Estimated by a model fitted to DFT

Pm-3m YAg(100) on P-6m2 WC(11-20)
functional: ML-predicted r2SCAN+rVV10
interface separation energy: 3.81 J/m2

Ti5Al2C3(0001)/KAuO2(001)
functional: ML-predicted r2SCAN+rVV10
remark: this method failed a lab check: work of separation
interface separation energy: 0.32 J/m2

Mo2C(010)/Cu(110)
functional: ML-predicted r2SCAN+rVV10
interface separation energy: 3.52 J/m2

P6/mmm HfB2(11-20) on Im-3m W(110)
functional: ML-predicted r2SCAN+rVV10
interface separation energy: 5.03 J/m2

WSi2(101)/Nb3Te4(10-10)
functional: ML-predicted r2SCAN+rVV10
interface separation energy: 1.58 J/m2

Pd16S7(110)/CoF2(100)
functional: ML-predicted r2SCAN+rVV10
remark: this method failed a lab check: work of separation
interface separation energy: 0.84 J/m2

Ir(001) deposited on Ta-ended Ta2AlC(0001)
functional: ML-predicted r2SCAN+rVV10
remark: this method has passed no lab check, and failed one on pairs that react
work of interfacial separation per unit area: 7.14 J/m2

Hf2Ge(101)/BaZnO2(10-10)
functional: ML-predicted r2SCAN+rVV10
remark: this method failed a lab check: work of separation
interface separation energy: 2.67 J/m2

Ru5Si3(110)/CdSiAs2(110)
functional: ML-predicted r2SCAN+rVV10
remark: this method failed a lab check: work of separation
interface separation energy: 2.73 J/m2

Ama2 Sr2SnS4(010) on R-3c Ba3W2O9(01-12)
functional: ML-predicted r2SCAN+rVV10
interface separation energy: 0.85 J/m2

PrMg2(111)/HfSi(110)
functional: ML-predicted r2SCAN+rVV10
interface separation energy: 2.26 J/m2

RuAl(110)/ScSb(100)
functional: ML-predicted r2SCAN+rVV10
interface separation energy: 2.48 J/m2